Surrogate-model predictions

formula; method; remark; result
film of hexagonal V2AlC(0001) on trigonal Sc2C(0001); ML-estimated r2SCAN+rVV10; -; work of separation (WoS) 3.5 J m-2
film of cubic RuAl(110) on cubic AlSb(111)A; ML-estimated r2SCAN+rVV10; this method failed a lab check: work of separation; work of separation (WoS) 2.31 J m-2
interface between Cu(001) and Ti-terminated Ti5Si3(0001) (Mn5Si3 structure); ML-estimated r2SCAN+rVV10; this method has passed no lab check, and failed one on pairs that react; interfacial cleavage energy 3.61 J m-2
film of hexagonal Zr(10-10) on tetragonal ZrS(001); ML-estimated r2SCAN+rVV10; -; work of separation (WoS) 2.19 J m-2